Machine-learning estimates for known or invented materials (not calculations):

Calculations on the AgNbO$_3$–NaNb$_x$Sb$_{1-x}$O$_3$ (x = 0.75) heterointerface, strained to NaNbO$_3$ (001) with an ML model of a dielectric-dependent hybrid + spin-orbit coupling (remark: this method failed a lab check) yield a hole barrier from the first layer into the second of 1.3 eV. With ML-RPBE, we obtain for a (01$\bar{1}$1)-oriented surface of CaLaPt$_2$Ga$_2$ (P$\bar{3}$m1) an adsorption energy of O by RPBE of -1.4 eV. With ML-HSE06, we obtain for C11H13N3O9Zn (P-1) an estimated band gap of 3.6 eV. With ML-r2SCAN with HSE06 band edges, we obtain for F on O's site in P2Te2O9 (Cc) (in the growth that favours it most) (remark: further charges may be stable) a formation energy with Fermi level in mid gap of 0.6 eV. Calculations on SrNiBN (P4/nmm) with ML-r2SCAN+rVV10 yield a plasma frequency of 1.8 eV. With ML-HSE06 + spin-orbit coupling, we obtain for the Si$_{1-x}$Ge$_x$ (x = 0.65625)–GaAs$_{1-x}$P$_x$ (x = 0.375) heterointerface, strained to Si$_{0.5625}$Ge$_{0.4375}$ (001) (remark: this method failed a lab check) a hole barrier from the first layer into the second of 0.4 eV. Calculations on Pt$_2$Zn (Pnma) with ML-r2SCAN yield a shear modulus of 66 GPa. With ML-r2SCAN, we obtain for Mo$_3$Pd$_{25}$In$_4$ (P4mm) a formation energy of -0.3 eV/atom.